Approximate values from a learned model for real and hypothetical materials (not simulated directly)

[ML-r2SCAN] AgGaSe2 [I-42d]: largest longitudinal g = 55 mV m/N